## olivine-type Mg2GeS4, Fe at the Mg position (FeMg)
ML-HSE06 results
remark: further charges may be stable
(+/0) charge transition level above the VBM: 0.92 eV

## thorium nitride bromide (ThNBr) (P4/nmm, tetragonal), Nb at the Th position (NbTh)
ML-HSE06 results
remark: further charges may be stable
(+/0) charge transition level above the VBM: 1.74 eV

## Cd2CoTeO6 (P2_1/c, monoclinic), antisite Te on the Co sublattice (TeCo)
ML-HSE06 results
remark: further charges may be stable
(+/0) charge transition level above the VBM: 2.31 eV

## AgAlO2 (P63/mmc), Sc on Ag's site
ML-HSE06 results
remark: further charges may be stable
(+/0) charge transition level above the VBM: 2.23 eV

## YInO3 (P63cm), F on O's site
ML-r2SCAN with HSE06 band edges results
remark: further charges may be stable
(+/0) charge transition level above the VBM: 3.49 eV

## Cu2ThTe3 (C2/m, monoclinic), F at the Te position (FTe)
ML-r2SCAN+rVV10 with HSE06 band edges results
remark: further charges may be stable
(+/0) charge transition level above the VBM: 0.97 eV

## GaAlP2 (P3m1, trigonal), In at the P position (InP)
ML-HSE06 results
remark: further charges may be stable
(+/0) charge transition level above the VBM: 0.81 eV

## silicon pyrophosphate (SiP2O7) (C2/c, monoclinic), N at the O position (NO)
ML-HSE06 results
remark: further charges may be stable
(+/0) charge transition level above the VBM: 0.69 eV

## lead selenide (PbSe) (Fm-3m, cubic), La at the Pb position (LaPb)
ML-HSE06 results
remark: further charges may be stable
(+/0) charge transition level above the VBM: 0.72 eV

## C7H7CuINO (P2_12_12_1, orthorhombic), Cu vacancy defect (VCu)
ML-r2SCAN with HSE06 band edges results
remark: further charges may be stable
(+/0) charge transition level above the VBM: 0.07 eV

## Ga4Sb3As (P-43m), As on Ga's site
ML-r2SCAN+rVV10 with HSE06 band edges results
remark: further charges may be stable
(+/0) charge transition level above the VBM: 0.33 eV

## SrSn3Se4 (Pm, monoclinic), Gd at the Sn position (GdSn)
ML-HSE06 results
remark: further charges may be stable; 4f levels left out
(+/0) charge transition level above the VBM: 0.84 eV

## LiSb2RuH7 (P6_3/mmc, hexagonal), Li self-interstitial (Li_i)
ML-HSE06 results
remark: further charges may be stable
(+/0) charge transition level above the VBM: 2.31 eV

## strontium selenide (SrSe) (Fm-3m, cubic), Se vacancy defect (VSe)
ML-DD-RSH-CAM results
remark: further charges may be stable
(+/0) charge transition level above the VBM: 2.99 eV

## RbSmSe4 (P4/nbm, tetragonal), F at the Se position (FSe)
ML-HSE06 results
remark: further charges may be stable; 4f levels left out
(+/0) charge transition level above the VBM: 0.09 eV

## Y3CuGeSe7 (P6_3, hexagonal), Sb at the Ge position (SbGe)
ML-HSE06 results
remark: further charges may be stable
(+/0) charge transition level above the VBM: 1.22 eV